ML-r2SCAN+rVV10 predicts that Pb$_6$SeS$_3$Br$_4$ in C2/c has a predicted band gap of 1.64 eV.
ML-r2SCAN+U predicts that BaSnNiO$_4$ in Imma has a predicted band gap of 1.93 eV.
ML-r²SCAN predicts that La$_2$PtGe$_2$ in Cmcm has a predicted band gap of 0.00 eV.
ML-r²SCAN predicts that TaHC in P4$_2$/mmc has a predicted band gap of 0.00 eV.
ML-r²SCAN gives Y$_{32}$Ga$_3$Pd$_{21}$Pt$_8$ in P4/mmm a predicted band gap of 0.00 eV.
ML-r²SCAN predicts that Ti3Ag2Ge3 in P21/m has a predicted band gap of 0.00 eV.
ML-r2SCAN+rVV10 gives ordered Mg$_{0.4}$Zn$_{0.2}$Cd$_{0.4}$S in Ibam a predicted band gap of 2.35 eV.
ML-r2SCAN+U gives YTiSi$_2$O$_7$ in C2 a predicted band gap of 2.17 eV.
ML-r²SCAN predicts that CdBiF$_5$ in C2/c has a predicted band gap of 4.62 eV.
ML-r²SCAN predicts that K$_2$Na$_3$Ge$_5$As$_3$O$_{20}$ in C2/c has a predicted band gap of 3.40 eV.
ML-r2SCAN+D4 predicts that GdCuBr$_3$Cl$_2$ in R$\bar{3}$m has a predicted band gap of 0.17 eV.
ML-r2SCAN+U predicts that LaBiFe$_2$O$_6$ in R3 has a predicted band gap of 2.50 eV.
ML-r²SCAN predicts that MgSiTeO$_6$ in P$\bar{3}$1c has a predicted band gap of 4.12 eV.
ML-r²SCAN gives BaSr2PbTe4 in Cmmm a predicted band gap of 2.28 eV.
ML-r²SCAN gives Ti2CoRhSb2 in Pm a predicted band gap of 0.95 eV.
ML-r²SCAN predicts that AlMo$_3$O$_6$ in C2/m has a predicted band gap of 0.13 eV.
ML-r²SCAN predicts that Hf$_3$AuSe$_8$ in C2/m has a predicted band gap of 0.00 eV.
ML-r²SCAN predicts that KSr3GeSe3 in I-43m has a predicted band gap of 1.80 eV.
ML-r²SCAN gives Ca$_3$PdP$_2$ in Pnma a predicted band gap of 0.29 eV.
ML-r2SCAN+rVV10 predicts that Al3AuGa4Te8 in P1 has a predicted band gap of 1.05 eV.
ML-r2SCAN+rVV10 gives potassium fluorogermanate in P$\bar{3}$m1 a predicted band gap of 7.32 eV.
ML-r²SCAN gives FePtSi2 in P21/c a predicted band gap of 0.00 eV.
ML-r²SCAN predicts that ZrPdKAl in F-43m has a predicted band gap of 0.49 eV.
ML-r²SCAN gives Dy2Mg6Cu2Si8Ni in C2/m (remark: 4f levels left out) a predicted band gap of 0.00 eV.
ML-r²SCAN predicts that Ti$_2$V$_3$N$_5$ in C2/m has a predicted band gap of 0.00 eV.
ML-r²SCAN gives La$_2$HfO$_5$ in C2/c a predicted band gap of 4.28 eV.
ML-r2SCAN+rVV10 gives O$_{30}$H$_{24}$N$_4$ in P$\bar{1}$ a predicted band gap of 3.70 eV.
ML-r2SCAN+U predicts that LiGaCr4O8 in F-43m has a predicted band gap of 3.12 eV.
ML-r²SCAN gives VWFeCoSi2 in Pmc21 a predicted band gap of 0.00 eV.
ML-r²SCAN gives Sr3Pt2Ga4 in C2/m a predicted band gap of 0.00 eV.
ML-r2SCAN+rVV10 gives Ga$_5$Ni$_5$Sb$_3$As in Cm a predicted band gap of 0.00 eV.
ML-r²SCAN gives LaAuAl$_4$ in Pmma a predicted band gap of 0.00 eV.